# Approximate values from a learned model (not first-principles results)

| Formula | Functional | Remark | Schottky barrier Φ$_n$ [eV] |
|---|---|---|---|
| cubic YPt$_3$(111)/orthorhombic SnS(100) interface | ML-r2SCAN+rVV10 with HSE06 band edges | this method failed a lab check | 0.39 |